Throughout this document, values are a machine-learned model's estimates of what the named functional would produce, not calculations or measurements. Some random noise has been added.

For Y_{Ge}-Ru_{i} in zinc-blende Si0.5Ge0.5 (an ordered alloy), the E_b (neutral defects, positive if bound) expected from ML-estimated HSE06 is 2.4 eV.
For a system consisting of the selenium–vacancy complex (Se_Ge–V_Si) in zinc-blende GeSi (an ordered alloy), the ML-estimated HSE06 complex binding energy for neutral defects (energy released on pairing) is about 2.86 eV.
If you need the binding energy (separated minus paired, all defects neutral) for one titanium atom adsorbed on the sheet paired with an adsorbed aluminum atom at nearest-neighbour distance in ML MoS2, ML-estimated HSE06 gives 1.15 eV.
Property: segregation energy (final minus initial energy as the dopant leaves the semiconductor interior for the best interface site); system: the PtGa2/SiGe(110) interface with one indium atom in place of a host Si atom (remark: an idealized interface); ML-estimated r2SCAN value: -1.0 eV.
